Surrogate-model predictions (not simulated directly):

Formula	Space group	Case	Functional	Remark	Result
Cu2Mg3Rh	P-3m1	-	ML-r2SCAN	-	estimated electronic band gap 0.00 eV
Ag2Cr2PtS6	C2/m	-	ML-r2SCAN	-	average electron effective mass 1.38 m0
Cl9Er2Rb3	P-3m1	-	ML-r2SCAN+rVV10	-	valence-band hole effective mass 2.00 m0
alumina covered by crystalline VSrN2	-	-	ML-r2SCAN	a learned potential made the glass	unrelaxed work of separation 1.87 J/m2
Ga0.8125In0.1875As/Al0.6875In0.3125P interface on a (110) GaP0.75Sb0.25 substrate	-	-	ML-HSE06 + SOC	this method failed a lab check	electron barrier from the first layer into the second layer 0.10 eV
Ge3O6V	Pnma	(101) slab	ML-r2SCAN	-	ΔE_H* (r2SCAN) -0.05 eV
Co with Br in solid solution (750 K)	-	-	ML-r2SCAN	-	free energy of solute segregation to grain boundaries -1.19 eV
C8H12ZnN18O6	P-1	-	ML-r2SCAN+rVV10	-	estimated electronic band gap 2.87 eV
amorphous (Y2O3)0.295(SiO2)0.46(Al2O3)0.144(TiO2)0.101	-	-	ML-r2SCAN	a learned potential made the glass	estimated E_gap (incl. tail states) 3.63 eV
hexagonal ScAl3C3(0001)/orthorhombic Ag2GeS3(100) interface	-	-	ML-r2SCAN+rVV10	this method failed a lab check	separation work 1.73 J/m2
P-4m2 InGaP2(100) [zincblende (110)] on Fdd2 Ag2O3(110)	-	-	ML-r2SCAN+rVV10 with HSE06 band edges	-	hole barrier from the film into the substrate 1.01 eV
monolayer gallium(II) sulfide in contact with titanium(11-20)	-	-	ML-r2SCAN+rVV10 with HSE06 band edges	this method failed a lab check	electron injection barrier 1.74 eV
C10H21NO7	P21	-	ML-r2SCAN+rVV10	-	G-modulus 8.4 GPa
hafnium oxide covered by Ti3Lu	-	-	ML-r2SCAN	a learned potential made the glass	unrelaxed work of separation 4.11 J/m2
FeO8Ti2V	P2/c	-	ML-r2SCAN	-	estimated electronic band gap 1.36 eV
AlCuTi2	P4/mmm	-	ML-r2SCAN	-	estimated electronic band gap 0.00 eV
Li2MoO4	Fd-3m	neutral O vacancy, O-rich	ML-r2SCAN	-	defect formation enthalpy ΔH_f 5.14 eV
Rb6SeI4	R-3c	-	ML-r2SCAN	-	estimated electronic band gap 2.26 eV
Gd2WO6	P212121	O vacancy	ML-DD-RSH-CAM	further charges may be stable	(1+/0) CTL above the VBM 4.94 eV
Ag11Ca12O42Ru8	I4/mmm	-	ML-r2SCAN	-	Drude plasma energy ħΩ_p 1.11 eV
NaO8P2Pu	P-1	-	ML-r2SCAN	-	average electron effective mass 13.2 m0
amorphous (TiO2)0.72(HfO2)0.21(PbO)0.07	-	-	ML-r2SCAN+rVV10	a learned potential made the glass	density 5.62 g cm⁻³
BaO8P2Si	C2/m	point defect Al_Si	ML-HSE06	further charges may be stable	acceptor ionization energy (0/1-) 0.54 eV
hexagonal SrAgP(0001) contacted by rhombohedral Bi3Se4(0001)	-	-	ML-r2SCAN+rVV10 with HSE06 band edges	this method failed a lab check	electron injection barrier 1.05 eV
Al16Ba7HoO32	P1	point defect Zr_Ho, growth conditions giving the lowest defect formation energy	ML-r2SCAN with HSE06 band edges	further charges may be stable	formation energy with the Fermi level at midgap 0.42 eV
Ga0.3125Al0.6875P/AlP0.9375As0.0625 interface on a (001) GaAs substrate	-	-	ML-HSE06 + SOC	this method failed a lab check	electron barrier from the first layer into the second layer -0.13 eV
Cd6V5	Cmmm	-	ML-r2SCAN	-	electron-phonon resistivity at 300 K 40.2 uOhm cm
CaMg2 on c-BN(110)	-	-	ML-r2SCAN with HSE06 band edges	this method failed a lab check	electron injection barrier 2.18 eV
Ca2RhZn	Amm2	-	ML-r2SCAN	-	G-modulus 22.3 GPa
Al2MoO5	Cmcm	(130) slab, from the bulk band edges	ML-r2SCAN	-	ionisation energy 5.11 eV
SiS2	I-42d	N on S's site	ML-r2SCAN with HSE06 band edges	further charges may be stable	acceptor ionization energy (0/1-) 1.11 eV
Li3N	Fm-3m	-	ML-r2SCAN+rVV10, quasi-harmonic to first order	-	α_V/3 at 300 K (r2SCAN) 30.1 ×10⁻⁶ K⁻¹